Machine-learning estimates, not calculations

- bixbyite In$_2$O$_3$, Ca–Sc complex ($\mathrm{Ca_{In}}$–$\mathrm{Sc_{In}}$): ML-hybrid DFT (HSE06) (remark: shallow levels aren't counted) transition level above valence band (0/-1) 0.89 eV
- monoclinic ZrO$_2$ (P2$_1$/c, no. 14), Na–Re complex ($\mathrm{Na_{Zr}}$–$\mathrm{Re_{Zr}}$): ML-predicted hybrid DFT (HSE06) (remark: shallow levels aren't counted) transition level below conduction band (-1/-2) 1.78 eV